Within ML-r2SCAN meta-GGA, Hf6PdSb2 [P-62m, hexagonal] is found to have an elastic tensor component C33 of 184 GPa.

Mo6H24Cl6N3Bi [P-1, triclinic] was studied in ML-r2SCAN+rVV10, where its predicted Eg^dir (with SOC) equals 1.91 eV.

Cs2KScCl6 [Fm-3m, cubic] was studied in ML-r2SCAN+SOC, where its r2SCAN band gap with spin-orbit coupling equals 4.68 eV.

Within ML-r2SCAN meta-GGA, ordered Ta0.6Nb0.4AgS3 [Cmcm, orthorhombic] (at 300 kelvin) is found to have a phonon frequency at which cumulative κ_lat reaches 90% of the total of 95 1/cm.

Within ML-r2SCAN meta-GGA, Ga6Si3Ag2GePd9 [Imm2, orthorhombic] is found to have an imaginary dielectric function ε2 (interband only) at 3 eV of 12.6.

Ba2Sr2Pt3 [C2/m, monoclinic] was studied in ML-r2SCAN meta-GGA, where its reflectivity (450 nm) equals 36.4 %.

HgIn6Bi [C2/m, monoclinic] was studied in ML-r2SCAN meta-GGA, where its spin-orbit-corrected cohesive energy E_coh equals 1.95 eV per atom.

LaIr7As2 [I4/mmm] was studied in ML-r2SCAN meta-GGA, where its reflectivity (450 nm) equals 52.8 %.

InHf2S4 [P2/m, monoclinic] was studied in ML-r2SCAN+rVV10, where its real part of the dielectric function at 633 nm equals 6.6.

Within ML-r2SCAN+rVV10, SbInSeS2 [P21/m] is found to have an elastic tensor component C12 of 17 GPa.

Within ML-r2SCAN meta-GGA, Ti2CuAl [P4/mmm, tetragonal] is found to have a solar absorptance of an opaque sample of 42.9 %.

Within ML-r2SCAN+rVV10, CoAl6Ge2 [P-62m, hexagonal] is found to have a V/N of 15.9 Å3/atom.